Machine-learning estimates, not calculations

formula & functional & remark & W_sep [J/m2] \\
\hline
film of MnBi (10-10) (P63/mmc) on YGe (010) (Cmcm) & ML-predicted r2SCAN+rVV10 & - & 1.44 \\
film of GeTe (11-20) (R3m) on Te2O5 (001) (P21) & ML-predicted r2SCAN+rVV10 & - & 0.6 \\
film of Sr2GeSe4 (100) (Ama2) on ZnTiO3 (10-14) (R-3) & ML-predicted r2SCAN+rVV10 & - & 0.61 \\
film of Cr3C2 (001) (Pnma) on CaZrO3 (010) (Pnma) & ML-predicted r2SCAN+rVV10 & this method failed a lab check: work of separation & 2.24 \\
film of WC (10-10) (P-6m2) on Ca4P2O (110) (I4/mmm) & ML-predicted r2SCAN+rVV10 & this method failed a lab check: work of separation & 1.14 \\
film of Co2FeAl (110) (Fm-3m) on ScAuSn (110) (F-43m) & ML-predicted r2SCAN+rVV10 & this method failed a lab check: work of separation & 3.04 \\
film of HfW2 (111) (Fd-3m) on BiOBr (001) (P4/nmm) & ML-predicted r2SCAN+rVV10 & this method failed a lab check: work of separation & 0.94 \\
Pt (001)/Mo2C (110) & ML-predicted r2SCAN+rVV10 & this method has passed no lab check, and failed one on pairs that react & 4.69 \\
film of YB6 (110) (Pm-3m) on HgCdO2 (11-1) (C2/m) & ML-predicted r2SCAN+rVV10 & this method failed a lab check: work of separation & 2.16 \\
film of HgCdTe2 (100) (P-4m2) [zincblende (110)] on MgMoN2 (10-10) (P63/mmc) & ML-predicted r2SCAN+rVV10 & - & 0.99 \\
film of IrO2 (110) (P42/mnm) on CaHCl (001) (P4/nmm) & ML-predicted r2SCAN+rVV10 & this method failed a lab check: work of separation & 0.63 \\
film of LaAsTe (001) (Pnma) on KYS2 (10-14) (R-3m) & ML-predicted r2SCAN+rVV10 & - & 0.72 \\
film of YSi (001) (Cmcm) on InGaO3 (11-20) (P63/mmc) & ML-predicted r2SCAN+rVV10 & this method failed a lab check: work of separation & 2.37 \\
film of ScGe (111) (Cmcm) on GaSe (0001) (P-6m2) & ML-predicted r2SCAN+rVV10 & this method failed a lab check: work of separation & 0.4 \\
film of Ni2In3 (10-10) (P-3m1) on YSi2 (001) (I41/amd) & ML-predicted r2SCAN+rVV10 & - & 2.42 \\
film of MgCu2 (100) (Fd-3m) on PbBrF (001) (P4/nmm) & ML-predicted r2SCAN+rVV10 & this method failed a lab check: work of separation & 0.5 \\
film of Ti2O3 (0001) (R-3c) on ThN (100) (Fm-3m) & ML-predicted r2SCAN+rVV10 & - & 2.66 \\
film of Os (10-10) (P63/mmc) on Co (10-10) (P63/mmc) & ML-predicted r2SCAN+rVV10 & - & 4.71 \\
film of PdP2O6 (010) (Pmna) on Ag3PO4 (100) (P-43n) & ML-predicted r2SCAN+rVV10 & - & 0.52 \\
film of Al (110) (Fm-3m) on PtCoO2 (0001) (R-3m) & ML-predicted r2SCAN+rVV10 & - & 5.72 \\
film of W2B (211) (I4/mcm) on AgAlO2 (10-10) (P63/mmc) & ML-predicted r2SCAN+rVV10 & this method failed a lab check: work of separation & 2.24 \\
film of YGa2 (11-20) (P6/mmm) on Cu2SnTe3 (101) (Imm2) & ML-predicted r2SCAN+rVV10 & - & 1.53 \\
Cmcm LaRh(010) on P63/mmc Cr2AlC(0001) & ML-predicted r2SCAN+rVV10 & - & 2.8 \\
film of W (111) (Im-3m) on Sr3As4 (010) (Fdd2) & ML-predicted r2SCAN+rVV10 & this method failed a lab check: work of separation & 2.42 \\
film of Pd (110) (Fm-3m) on CuPN2 (100) (I-42d) & ML-predicted r2SCAN+rVV10 & this method failed a lab check: work of separation & 3.2 \\
Fm-3m K2SnCl6(111) on P21/m V2O5(001) & ML-predicted r2SCAN+rVV10 & - & 0.18 \\
film of Ag (100) (Fm-3m) on Ni2Si (101) (Pnma) & ML-predicted r2SCAN+rVV10 & - & 2.52 \\
Fm-3m Cu(110) on Pm-3m CsPbF3(100) & ML-predicted r2SCAN+rVV10 & this method failed a lab check: work of separation & 0.75 \\
film of NiAs (10-11) (P63/mmc) on BaBiO3 (111) (C2/m) & ML-predicted r2SCAN+rVV10 & this method failed a lab check: work of separation & 1.57 \\
film of BaNbO3 (100) (Pm-3m) on BaTiO3 (110) (P4mm) & ML-predicted r2SCAN+rVV10 & this method failed a lab check: work of separation & 1.91 \\
film of TmMg (100) (Pm-3m) on Cr (111) (Im-3m) & ML-predicted r2SCAN+rVV10 & - & 2.95 \\
film of CrB4 (100) (Pnnm) on Cu (111) (Fm-3m) & ML-predicted r2SCAN+rVV10 & - & 3.52 \\